Estimates for ideal, clean interfaces

We ran ML-estimated r²SCAN+rVV10 on Fm-3m ThGe(100) on Ibam Ba2ZnAs2(010) (remark: this method failed a lab check: work of separation) and found that its separation work is 0.71 J/m2. We ran ML-estimated r²SCAN+rVV10 on Ti₉Se₂(100) on top of Cr(110) and found that its separation work is 3.42 J/m2. We ran ML-estimated r²SCAN+rVV10 on TiS₃(001) on top of Ba₂ZrS₄(001) and found that its separation work is 0.34 J/m2. When Im-3m W(111) on F-43m GaSb(111)B is calculated with ML-estimated r²SCAN+rVV10 (remark: this method failed a lab check: work of separation), the separation work is 3.44 J/m2.